A single nickel impurity atom in Sr (Im$\bar{3}$m, No. 229) was studied in ML-r2SCAN meta-GGA, where its dissolution energy from the elemental solute equals 1.02 eV.

A single germanium impurity atom in Zr (P6$_{3}$/mmc, No. 194) was studied in ML-r2SCAN meta-GGA, where its dissolution energy from the elemental solute equals -1.07 eV.

A single copper impurity atom in fcc Rh was studied in ML-r2SCAN meta-GGA, where its dissolution energy from the elemental solute equals 0.30 eV.

Within ML-r2SCAN+rVV10, a dilute Al solute in Sb (R-3m) is found to have a dissolution energy from the elemental solute of 0.34 eV.

Within ML-r2SCAN meta-GGA, a single gold impurity atom in As (Pm$\bar{3}$n, No. 223) is found to have a dissolution energy from the elemental solute of 0.19 eV.

Within ML-r2SCAN meta-GGA, a single scandium impurity atom in face-centered cubic Au is found to have a dissolution energy from the elemental solute of -2.52 eV.

Within ML-r2SCAN meta-GGA, a dilute Hf solute in In (Im-3m) is found to have a dissolution energy from the elemental solute of 0.14 eV.

A single calcium impurity atom in Ta (Im$\bar{3}$m, No. 229) was studied in ML-r2SCAN meta-GGA, where its dissolution energy from the elemental solute equals 3.01 eV.